Rough figures, taken from calculations and perturbed at random

formula  symmetry  system  functional  remark  result
m-ZrO₂  -  defect pair of Ca replacing Zr and Hf replacing Zr  approximate hybrid DFT (HSE06)  the host may rearrange around Ca_Zr–Hf_Zr(0); the host may rearrange around Ca_Zr(0)  binding energy (positive if they attract) (Ca_Zr(0) + Hf_Zr(0) → Ca_Zr–Hf_Zr(0)) 0.12 eV
ZnO (zinc oxide)  -  defect pair of Al replacing Zn and a vacant Zn site  approximate hybrid DFT (HSE06)  -  transition level above valence band (+1/0) 0.21 eV
zircon-type HfSiO₄  I4₁/amd, no. 141  migration of the P interstitial, +5 charge state  approximate hybrid DFT (HSE06)  r2SCAN's barrier changed by -0.31 eV from the smaller supercell to the larger, so it may not be converged in the cell's size; In r2SCAN a form with the displaced host atom further from the guest, or the host further rearranged, lies up to 0.6 eV below the lowest compact form  migration barrier (along [0 0 1]) 0.93 eV
BN  F4̄3m, no. 216  defect pair of O replacing N and Si replacing B  approximate hybrid DFT (HSE06)  -  binding energy (positive if they attract) (O_N(+1) + Si_B(+1) → O_N–Si_B(+2)) -0.35 eV
4H-SiC  -  defect pair of F replacing C and a vacant Si site  approximate hybrid DFT (HSE06)  v_Si can rearrange into a lower defect  binding energy (positive if they attract) (Fermi level at mid-gap) 4.04 eV
monoclinic HfO₂  -  interstitial F atom  approximate hybrid DFT (HSE06)  F_i(+1) can rearrange into a lower defect; the host may rearrange around F_i(0); F_i can rearrange into a lower defect  transition level above valence band (+1/0) 0.88 eV
Si  -  defect pair of Al on a lattice site and Pt on a lattice site  approximate hybrid DFT (HSE06)  -  binding energy (positive if they attract) (Al_Si(-1) + Pt_Si(0) → Al_Si–Pt_Si(-1)) 0.61 eV
GeO2  P3121  As migration by the interstitial mechanism, α-quartz, charge +3  approximate DFT (r2SCAN)  -  migration barrier (along [0 1 0]) 0.78 eV
anatase TiO₂  I4₁/amd, no. 141  Sn–vacancy pair moving on the Ti sublattice, -4 charge state  approximate DFT (r2SCAN)  The r2SCAN search in 96 sites also met a path whose top is at only about 2.1 eV  migration barrier (in all three dimensions) 2.68 eV
low quartz (SiO₂)  -  oxygen–silicon divacancy  approximate hybrid DFT (HSE06)  v_O–v_Si(-2) may not be converged; the host may rearrange around v_Si(-2)  binding energy (positive if they attract) (v_O(0) + v_Si(-2) → v_O–v_Si(-2)) 5.82 eV
monoclinic Ga₂O₃  -  defect pair of Cl replacing O and Zn replacing Ga  approximate hybrid DFT (HSE06)  -  transition level above valence band (+1/0) 0.22 eV
ZrSiO4  I41/amd  vacancy of O next to interstitial H  approximate hybrid DFT (HSE06)  -  binding energy (positive if they attract) (v_O(+2) + H_i(+1) → v_O–H_i(+3)) -0.05 eV
ordered ferroelectric Hf₀.₅Zr₀.₅O₂  Pc, no. 7  migration of the C interstitial, +4 charge state  approximate hybrid DFT (HSE06)  -  migration barrier (along [1 0 0]) 1.18 eV
LaAlO3  R-3c  F migration by the vacancy mechanism, rhombohedral, on O's site, paired with a vacancy of O, charge +1  approximate DFT (r2SCAN)  At the highest saddle the closed shell isn't the lowest electronic state  migration barrier (in all three dimensions) 3.08 eV
wurtzite GaN  P63mc  Sc on Ga's site next to a vacancy of N  approximate hybrid DFT (HSE06)  -  transition level above valence band (0/-1) 3.38 eV
diamond-cubic C  Fd3̄m, no. 227  migration of the La interstitial, +3 charge state  approximate DFT (r2SCAN)  In r2SCAN, with 2 unpaired electrons, a form that isn't compact lies up to 1.6 eV below the one that the barrier counts from  migration barrier (in all three dimensions) 2.85 eV
MgO  Fm-3m  Al on Mg's site next to B on Mg's site  approximate hybrid DFT (HSE06)  Al_Mg–B_Mg(-1) has rearranged away from the named sites; Al_Mg–B_Mg(-3) can rearrange into a lower defect; Al_Mg–B_Mg(-3) has rearranged away from the named sites; the host may rearrange around Al_Mg–B_Mg(-3); some electrons of Al_Mg–B_Mg(-3) may be the host's own; Al_Mg–B_Mg can rearrange into a lower defect  transition level above valence band (-1/-3) 6.25 eV
bulk 2H-WSe₂  P6₃/mmc, no. 194  migration of the Br interstitial, +1 charge state  approximate hybrid DFT (HSE06)  -  migration barrier (within the (0 0 1) plane) 0.32 eV
c-In₂O₃  -  defect pair of Hf replacing In and an interstitial H atom  approximate hybrid DFT (HSE06)  -  binding energy (positive if they attract) (between neutral defects) -0.37 eV
sinoite (Si₂N₂O)  -  defect pair of F replacing O and a vacant N site  approximate hybrid DFT (HSE06)  F_O–v_N can rearrange into a lower defect; v_N can rearrange into a lower defect  binding energy (positive if they attract) (F_O(-1) + v_N(-1) → F_O–v_N(-2)) 0.47 eV
InGaZnO4  P2/m  Al on Zn's site next to a vacancy of Zn, an ordered alloy  approximate hybrid DFT (HSE06)  the host may rearrange around Al_Zn–v_Zn(+2); a lower state of Al_Zn–v_Zn(+2) may be missing  transition level below conduction band (+2/-1) 2.16 eV
zinc-blende ZnS  F4̄3m, no. 216  migration of the Ga interstitial, +3 charge state  approximate hybrid DFT (HSE06)  -  migration barrier (in all three dimensions) 2.2 eV
hexagonal La2O3  P-3m1  F on O's site next to interstitial O  approximate hybrid DFT (HSE06)  the host may rearrange around F_O–O_i(-3)  binding energy (positive if they attract) (F_O(-1) + O_i(-2) → F_O–O_i(-3)) 0.52 eV
alpha-Al2O3  R-3c  C on Al's site next to interstitial H  approximate hybrid DFT (HSE06)  -  binding energy (positive if they attract) (C_Al(-1) + H_i(+1) → C_Al–H_i(0)) 3.84 eV
Ge  -  defect pair of In on a lattice site and P on a lattice site  approximate hybrid DFT (HSE06)  -  binding energy (positive if they attract) (In_Ge(-1) + P_Ge(+1) → In_Ge–P_Ge(0)) 0.54 eV
C-type Y₂O₃  -  defect pair of Ge replacing Y and Si replacing Y  approximate hybrid DFT (HSE06)  -  binding energy (positive if they attract) (Ge_Y(-1) + Si_Y(+1) → Ge_Y–Si_Y(0)) 1.27 eV
zinc-blende GaAs  F-43m  N on As's site next to a vacancy of As  approximate hybrid DFT (HSE06)  N_As–v_As(-3) can rearrange into a lower defect; N_As–v_As can rearrange into a lower defect; at or just beyond a band edge in HSE06  transition level above valence band (-1/-3) 0.97 eV
AlN (aluminum nitride)  -  defect pair of Si replacing Al and Y replacing Al  approximate hybrid DFT (HSE06)  -  transition level below conduction band (0/-1) -0.33 eV